Approximate values from a learned model (not first-principles results)

crystal & space group & system & method & result \\
\hline
tetragonal BiO$_6$ScTa & P4$_2$nm, tetragonal & - & ML-r2SCAN & states at Fermi level 0.205 per eV per atom \\
tetragonal CrIrPt & I4mm, tetragonal & - & ML-r2SCAN & elastic constant (C11) 494 GPa \\
ZrTiBi & I4/mmm & - & ML-r2SCAN & lowest plasma frequency 1.64 eV \\
monoclinic CO$_2$Tl & P2$_1$/c, monoclinic & - & ML-r2SCAN shifted to the HSE06 gap & birefringence at 589 nm 0.237 \\
orthorhombic B$_3$CuNa$_2$O$_9$Y$_2$ & Ima2, orthorhombic & - & ML-r2SCAN + SOC & conduction spin splitting coefficient α 0.0525 eV Å \\
LaY3S6 & P21/m & at 300 K & ML-r2SCAN & median lifetime (heat carriers) 12.6 ps \\
orthorhombic Co$_{12}$Cu$_3$In$_2$IrZn$_2$ & Pccm, orthorhombic & - & ML-r2SCAN & density 9.7 g/cm³ \\
hexagonal In$_9$LaNi & P6$_3$/mmc, hexagonal & - & ML-r2SCAN & states at the Fermi level 0.430 per eV per atom \\
rhombohedral Cl$_3$Fe (10$\bar{1}$4) & R$\bar{3}$, rhombohedral & - & ML-r2SCAN+U+rVV10 & tensile surface stress averaged over directions 0.01 N/m \\
rhombohedral CdO$_3$Sn & R3c, rhombohedral & - & ML-r2SCAN & largest harvesting figure 1.39 GPa \\
YScO3 & Pnma & at 300 K & ML-r2SCAN & median speed (heat carriers) 3.66 km/s \\
monoclinic B$_{12}$Ca$_2$O$_{21}$Sr & Pm, monoclinic & - & ML-r2SCAN+rVV10 & estimated least direct gap slope with log volume -4.48 eV \\